Formula & Symmetry & Theory & Transverse sound speed [km/s] \\
\hline
Sr$_{2}$NH & R$\bar{3}$m & ML-r²SCAN & 2.84 \\
MnMgKCl$_{6}$ & C2/c & ML-r²SCAN+U+rVV10 & 2.01 \\
Co$_{4}$YSrGe$_{4}$ & P4/mmm & ML-r²SCAN & 3.04 \\
PtSe & Fm$\bar{3}$m & ML-r²SCAN+rVV10 & 1.59 \\
Co$_{2}$YP$_{2}$ & I4/mmm & ML-r²SCAN & 4.15 \\
Al$_{4}$GaPt & I4$_{1}$/amd & ML-r²SCAN & 3.09 \\
PdNi$_{3}$Ti$_{2}$ & P6$_{3}$/mmc & ML-r²SCAN & 3.01 \\
RuHfCa$_{2}$Ba$_{2}$ & P$\bar{4}$ & ML-r²SCAN & 1.51 \\
Y5MgAl4 & P4/mmm & ML-r²SCAN & 3.02 \\
Zr$_{3}$K$_{4}$S$_{14}$ & C2/c & ML-r²SCAN & 2.11 \\
LaAg2Bi2 & Cmcm & ML-r²SCAN & 1.68 \\
LaCoGeN & P4/nmm & ML-r²SCAN & 3.06 \\
BaMnZn2Ge & P4/mmm & ML-r²SCAN & 2.39 \\
ZnCoP4O12 & C2/c & ML-r²SCAN+U & 3.41 \\
Al$_{2}$Cu$_{2}$Np & Fmmm & ML-r²SCAN & 2.55 \\
FeMnCeB$_{6}$ & Pbam & ML-r²SCAN & 5.51 \\